Machine-learning estimates, not calculations

We ran ML-r2SCAN+rVV10 on Pm-3n Mo3Ge(100) on Fm-3m Cu(111) and found that its work of separation per unit area is 3.3 J m⁻². When Im-3m Nb(110) on P63/mmc Ta3AlC2(0001) is calculated with ML-r2SCAN+rVV10, the work of separation per unit area is 5.4 J m⁻². We ran ML-r2SCAN+rVV10 on the Sr(111)/Mo-ended cubic perovskite-structured SrMoO3(001) interface (remark: this method has passed no lab check, and failed one on pairs that react) and found that its interface separation energy is 1.8 J m⁻². We ran ML-r2SCAN+rVV10 on BaCu2S2(101) covered by NiAl(110) (remark: this method failed a lab check: work of separation) and found that its work of separation per unit area is 1.3 J m⁻². We ran ML-r2SCAN+rVV10 on Ag2SO4(111) covered by Ni3Se2(11-20) (remark: this method failed a lab check: work of separation) and found that its work of separation per unit area is 1.6 J m⁻². We ran ML-r2SCAN+rVV10 on CaMg2Sb2(0001) covered by V(111) (remark: this method failed a lab check: work of separation) and found that its work of separation per unit area is 2.1 J m⁻². When NaI(110) covered by Cu3NbS4(110) is calculated with ML-r2SCAN+rVV10, the work of separation per unit area is 0.5 J m⁻². When SrHg(110) covered by SrNbO3(010) is calculated with ML-r2SCAN+rVV10, the work of separation per unit area is 1.2 J m⁻².